formula, symmetry, method, electron effective mass [m_e]
OsIrSiP₇, P2₁, ML-r2SCAN, 0.71
BaSn₂GeTe₄, P2/m, ML-r²SCAN+rVV10, 0.177
CaSc₅As₃O₁₃, Cm, "ML-r²SCAN, without spin-orbit coupling, over all directions", 1.84
Gd2Po4O11, C2/c, ML-r²SCAN+rVV10, 1.50